# Values estimated by a neural network for real and hypothetical materials (not calculations)

ML-r2SCAN meta-GGA predicts that cubic Ca3 Co1 Mg1 (space group Pm-3m) has a C_abs/V of a small sphere in water (700–1350 nm) of 6.30 μm²/μm³.
ML-r²SCAN+rVV10 predicts that Cd(0001)/MgF2(100) (remark: this method failed a lab check) has a work of adhesion (capped at twice the metal surface energy) of 0.252 J/m².
ML-r2SCAN meta-GGA gives monoclinic Ni5 Rh4 V1 Zn5 (space group Cm) a mean atomic volume of 12.3 Å³ per atom.
ML-r2SCAN meta-GGA gives hexagonal Ag2 Au3 Ru3 Si1 (space group P-62m) a Re(ε) at 633 nm of -7.3.